ZrPd/a-SiO2 by ML-r2SCAN meta-GGA (remark: a learned potential made the glass; this method failed a lab check) → effective metal work function 3.9 eV
(100) monoclinic Hf4Si5Ga surface in P2/c by ML-r2SCAN meta-GGA → workfunction 4.3 eV
Ni(001)/orthorhombic perovskite-structured CaZrO3(001) interface by ML-r²SCAN+rVV10 (remark: this method failed a lab check) → work of separation W_sep 1.7 J m-2
hexagonal Nb4VN5 in P63/mmc by ML-r2SCAN meta-GGA → shear modulus μ 209 GPa
(110) monoclinic MgSbF5 surface in P21/c by ML-r2SCAN meta-GGA → γ_surf 0.4 J m-2
germanium lead oxide glass (Pb/(Ge+Pb) = 0.13) by ML-r²SCAN with HSE06's shift (remark: a learned potential made the glass; this method failed a lab check) → predicted Tauc bandgap E_g 4.4 eV
tetragonal Cu3Au2 in P4/m by ML-r2SCAN meta-GGA → B_0 159 GPa
amorphous Hf45Al37Ti18 oxide by ML-r2SCAN meta-GGA (remark: a learned potential made the glass) → DC dielectric constant 17